Estimates for ideal, clean interfaces

According to surrogate r2SCAN+rVV10, a Ti$_{2}$AlC(0001) (P6$_{3}$/mmc)/LaSeF(0001) (P6$_{3}$/mmc) stack (remark: this method failed a lab check: work of separation) has an interfacial work of separation of 1.32 J/m^2. At the surrogate r2SCAN+rVV10 level, a PdHg(110) (P4/mmm)/ScRh$_{3}$(110) (Pm$\bar{3}$m) stack shows an interfacial work of separation of 2.75 J/m^2. According to surrogate r2SCAN+rVV10, an Ir(001) coating on wurtzite-type AlN(10$\bar{1}$0) (remark: this method failed its lab check) has an interfacial work of separation of 3.36 J/m^2. At the surrogate r2SCAN+rVV10 level, a Ba(110) coating on TiSi$_{2}$(111) (C54 type) (remark: this method has passed no lab check, and failed one on pairs that react) shows an interfacial work of separation of 1.8 J/m^2. At the surrogate r2SCAN+rVV10 level, an Ag$_{2}$F(01$\bar{1}$1) (P$\bar{3}$m1)/Pd$_{2}$Ge(11$\bar{2}$1) (P$\bar{6}$2m) stack shows an interfacial work of separation of 1.61 J/m^2. According to surrogate r2SCAN+rVV10, Pnma PtGe(001) on Fm-3m Co2FeAl(110) has an interfacial work of separation of 2.91 J/m^2. At the surrogate r2SCAN+rVV10 level, a ZrO$_{2}$(111) (Fm$\bar{3}$m)/CaSnO$_{3}$(0001) (R$\bar{3}$) stack shows an interfacial work of separation of 0.6 J/m^2. According to surrogate r2SCAN+rVV10, Fm-3m Co(110) on P4/mbm Nb3Si2(110) has an interfacial work of separation of 5.13 J/m^2. At the surrogate r2SCAN+rVV10 level, a Fe(110) (Im$\bar{3}$m)/BaTiO$_{3}$(100) (Amm2) stack (remark: this method failed a lab check: work of separation) shows an interfacial work of separation of 1.99 J/m^2. According to surrogate r2SCAN+rVV10, P63/mmc PdTe(10-11) on I4/mcm Co2B(211) has an interfacial work of separation of 2.58 J/m^2. According to surrogate r2SCAN+rVV10, a Fe$_{4}$N(100) (Pm$\bar{3}$m)/Ti$_{2}$GaC(0001) (P6$_{3}$/mmc) stack has an interfacial work of separation of 4.79 J/m^2. At the surrogate r2SCAN+rVV10 level, a Pd(100) (Fm$\bar{3}$m)/TiSb$_{2}$(101) (I4/mcm) stack shows an interfacial work of separation of 3.59 J/m^2. At the surrogate r2SCAN+rVV10 level, P21/m Zn3Mo2O9(101) on P-421m BaS3(001) shows an interfacial work of separation of 0.49 J/m^2. At the surrogate r2SCAN+rVV10 level, R-3m SrUO4(01-12) on Pnnm Bi2O2S(110) shows an interfacial work of separation of 0.54 J/m^2. According to surrogate r2SCAN+rVV10, an IrO$_{2}$(100) (P4$_{2}$/mnm)/Mo$_{2}$N(101) (I4$_{1}$/amd) stack has an interfacial work of separation of 5.51 J/m^2. At the surrogate r2SCAN+rVV10 level, I4/mmm Pa(110) on I-42d CuGaS2(101) (remark: this method failed a lab check: work of separation) shows an interfacial work of separation of 2.42 J/m^2. At the surrogate r2SCAN+rVV10 level, a HfTe$_{3}$(001) (P2$_{1}$/m)/Pd(111) (Fm$\bar{3}$m) stack shows an interfacial work of separation of 1.86 J/m^2. According to surrogate r2SCAN+rVV10, a LaYO$_{3}$(100) (Pnma)/CoCr$_{2}$O$_{4}$(110) (Fd$\bar{3}$m) stack has an interfacial work of separation of 2.82 J/m^2. At the surrogate r2SCAN+rVV10 level, a film of Ni3Sn4(001) on LiCoO2(10-14) (remark: this method failed a lab check: work of separation) shows an interfacial work of separation of 1.41 J/m^2. According to surrogate r2SCAN+rVV10, a Ca$_{4}$Bi$_{2}$O(001) (I4/mmm)/CaS(100) (Fm$\bar{3}$m) stack has an interfacial work of separation of 0.48 J/m^2. At the surrogate r2SCAN+rVV10 level, Pnma NiGe(001) on Pnma BaCu2Se2(100) (remark: this method failed a lab check: work of separation) shows an interfacial work of separation of 1.73 J/m^2. According to surrogate r2SCAN+rVV10, a Mo$_{3}$Ga(110) (Pm$\bar{3}$n)/V(110) (Im$\bar{3}$m) stack has an interfacial work of separation of 5.4 J/m^2. According to surrogate r2SCAN+rVV10, a ZrGe$_{2}$(010) (Cmcm)/LuRh$_{2}$(111) (Fd$\bar{3}$m) stack has an interfacial work of separation of 3.76 J/m^2. According to surrogate r2SCAN+rVV10, a Ca(110) (Fm$\bar{3}$m)/CrN(100) (Fm$\bar{3}$m) stack (remark: this method failed a lab check: work of separation) has an interfacial work of separation of 1.56 J/m^2.